Estimates, from a fitted model

For each compound: ML-estimated thermal conductivity [W/(m K)]; ML-estimated Debye temperature Θ_D [kelvins]; ML-estimated formation enthalpy [eV/atom]; ML-estimated Young's modulus [GPa]
Dy₃SbO₇: 1.73 456 -3.3 220
BiSrSe₃: 0.66 185 -1.1 54
Mg₂Ge₀.₉₃Si₀.₀₇: 4.56 487 -0.35 100
RuCu₃Ba₄O₉: 1.66 314 -2.0 110
Rb₀.₁Li₀.₉YF₄: 4.38 410 -4.1 90
Cu₃GeSe₄: 5.1 255 -0.28 65
NiCdS₂: 2.55 267 -0.56 77
Sb2Co3S2: 2.70 341 -0.39 140
CrOI (space group Pmmn): 6.3 238 -1.5 56
ordered Ga₀.₈In₀.₂Sb (space group R3m): 7.3 248 -0.20 73
Nd2Hf2S7: 1.03 288 -2.1 100
AsFeN: 15.4 602 -0.12 330
PdGaLa: 8.9 202 -0.9 64
Li2Mg3Si2: 3.16 535 -0.28 80
Al₂CuTm: 36.5 374 -0.48 150
Mg2YbIn2 (space group P-3m1): 32.4 218 -0.36 59
NiAlHf: 14.7 357 -0.67 210
ZnH₄I₂O₂: 1.24 164 -0.9 18
Ti₂NdCsO₆: 1.66 441 -3.3 170
SrFe₀.₄₄Ni₀.₅₆O₃ (space group Pm-3m): 4.44 454 -2.1 170
Ba8P4H2O: 0.91 194 -1.3 46
Li₀.₇Ag₀.₃AlSe₂: 1.14 254 -1.1 48
SrBa₂Sb₂ (space group P-3m1): 1.38 163 -1.2 35
ZnO₀.₉₉S₀.₀₁: 30.1 425 -1.8 120
Tc₂Na₃Cl₈: 0.96 180 -1.4 18
ordered Ba₂Sn₀.₇₅Ge₀.₂₅: 0.498 148 -0.65 29
Bi₄MgP₂Se₆S₄: 0.69 188 -0.42 45
TaCl₂: 4.66 193 -1.3 47
ErNd₃S₆: 1.37 287 -2.4 90
Na₄Cu₀.₈Ni₀.₂SeO₆: 2.28 366 -1.6 59
Ta0.644Zr0.276As: 7.1 366 -0.79 210
K₂NaI₃: 1.10 138 -1.6 17